Estimated by a model fitted to DFT

crystal	space group	case	method	remark	result
monoclinic ZrO2	P2_1/c	complex of Zr-site Hf and O-site Cl	estimated DFT-HSE06	shallow levels aren't counted	transition level above valence band (0/-1) 5.03 eV
diamond (C)	-	complex of a substitutional P impurity and a substitutional Au impurity	ML-estimated DFT-HSE06	shallow levels aren't counted	transition level above valence band (+1/0) 0.62 eV